formula & symmetry & case & theory & remark & result \\
\hline
LiNi₆RhS₄Se₃ & P2₁/c, No. 14 & - & ML-r2SCAN meta-GGA & - & estimated Eg 0.00 eV \\
P4/mcc NbTe4(100) on P63mc InN(10-10) & - & - & ML-r2SCAN+rVV10 with HSE06 band edges & this method failed a lab check & n-type barrier height -0.64 eV \\
InS (010)/ZnGa₂O₄ (100) interface & - & - & ML-r2SCAN+rVV10 with HSE06 band edges & - & Ev(film) - Ev(substrate) 2.78 eV \\
F₂OPt & P6/mmm, No. 191 & - & ML-r2SCAN meta-GGA & - & estimated Eg 1.24 eV \\
C₁₅H₁₃IO₅ & P-1, No. 2 & - & ML-r2SCAN+rVV10 & - & electron band mass 7.2 mₑ \\
HfO₃Rb₂ & Pnma, No. 62 & (210) surface & ML-r2SCAN meta-GGA & - & VBM depth below vacuum 3.76 eV \\
a-As₁₅Ge₁₂Te₅₅Se₁₈ & - & - & an ML model of a learned potential & - & ρ_mass 5.09 g cm⁻³ \\
MoNb₆Ta₅ & Cmmm, No. 65 & - & ML-r2SCAN meta-GGA & - & estimated Eg 0.00 eV \\
SSeSi & P2₁/c, No. 14 & Hf replacing Si & ML-HSE06 hybrid DFT & further charges may be stable & ε(0/1−) − Ev 3.15 eV \\
Dy₄Ga₃InO₁₂ & Ia-3, No. 206 & (111) surface, from the bulk band edges & ML-r2SCAN meta-GGA & 4f levels left out & VBM depth below vacuum 6.66 eV \\
monolayer MoSe2 on Cu(100) & - & - & ML-r2SCAN+rVV10 & - & unrelaxed separation energy per unit area 0.99 J/m2 \\
amorphous 44.7ZrO₂–37.6SiO₂–9.4Sc₂O₃–8.2Ta₂O₅ (mol%) & - & - & ML-r2SCAN meta-GGA & a learned potential made the glass & ε(0) 13.8 \\
Ni₂Si₃Y & P6/mmm, No. 191 & - & ML-r2SCAN meta-GGA & - & ωp 4.42 eV \\
t-HfO₂ (100)/KAs (010) interface & - & - & ML-r2SCAN+rVV10 with HSE06 band edges & - & Ev(film) - Ev(substrate) -3.83 eV \\
CaOSe₂Si & P1, No. 1 & - & ML-r2SCAN meta-GGA & - & εs 9.5 \\
MgSn14GeS16 & F-43m & - & ML-r2SCANh & - & εs 31.7 \\